| Compound | Symmetry | Method | r2SCAN band gap with spin-orbit coupling [eV] |
|---|---|---|---|
| Sr₂MgSnS₄ | P2/m, #10 | ML-r²SCAN with spin–orbit coupling | 1.76 |